glassy YSiON (31.1 at.% Y, 9.8 at.% Si, 44.9 at.% O and 14.2 at.% N) by an ML model of a learned potential -> mass per unit volume 4.7 g/cc
cesium aluminum hydride CsAlH4 in P21/m, no. 11 by ML-DFT (r2SCAN) -> shear elastic modulus 6 GPa